| crystal | space group | system | theory | remark | result |
|---|---|---|---|---|---|
| silver iridium tungsten oxide (AgIrWO₆) | P-31c, trigonal | (10-12) facet | ML-r2SCAN meta-GGA | - | E_vac − EF 6.14 eV |
| CuS on GaAs(110) | - | - | ML-r2SCAN meta-GGA | - | interface energy per unit area 0.44 J m-2 |
| amorphous Nb69Si26Al5 oxide | - | - | ML-r2SCAN+rVV10 | a learned potential made the glass | Young modulus 62 GPa |
| V-Ca-Au compound V₂CaAu₂ | I4/mmm, tetragonal | (001) facet | ML-r2SCAN meta-GGA | - | E_vac − EF 2.80 eV |